Properties predicted by machine learning for known or invented materials (not first-principles results).

Sr2Cu2Te5O17 [P2/m] by ML-HSEsol -> formation enthalpy -1.32 eV per atom
Sc5Au2Ga2 [Cmce] by ML-r²SCAN -> electrical resistivity at 300 K 124 μΩ·cm
Zr2Ni on AlN(000-1) by ML-r2SCAN with HSE06 band edges (remark: this method failed a lab check) -> Ec − EF at the interface 1.49 eV
InAlAs (In fraction 0.5)/InP interface, (110) orientation, at the in-plane lattice constant of Ge by ML-HSE06 + SOC (remark: this method failed a lab check) -> valence band step from the second layer to the first layer 0.19 eV
Rb2O2·8H2O(100) surface [C2/c] by ML-r2SCAN+rVV10 -> surface energy γ 0.29 J m⁻²
RhSn2/H-terminated diamond (111) by ML-r2SCAN with HSE06 band edges (remark: this method failed a lab check) -> Ec − EF at the interface 4.82 eV
Sr4PtIr3La13 [R3m] by ML-r²SCAN -> formation enthalpy -0.41 eV per atom
amorphous Sc0.6Si0.4O1.03N0.44 on InSb by ML-r2SCAN with hybrid band edges (remark: a learned potential made the glass; this method failed a lab check) -> conduction band offset (CBO, the insulator relative to the semiconductor) 3.27 eV
CaRh6Bi [P4/mmm] by ML-revTPSS -> formation enthalpy -0.08 eV per atom
CaAlBO4 [Pnma] by ML-r2SCAN, quasi-harmonic to first order -> mean linear thermal expansion coefficient at 300 K from r2SCAN 7.1 ppm/K
Ca3MgHfSi3O12 [Ia-3] by ML-r²SCAN -> ε∞ (r2SCAN) 3.16
Sr5GaCuGe3P9 [P2_1] by ML-r2SCAN+rVV10 -> incompressibility 58 GPa